| Crystal | Space group | Theory | Elastic modulus (E) [GPa] |
|---|---|---|---|
| Au4Cu4Y3 | Immm, orthorhombic | ML-r2SCAN | 59 |
| Y5GaS5 | C2/m | ML-r2SCAN+rVV10 | 114 |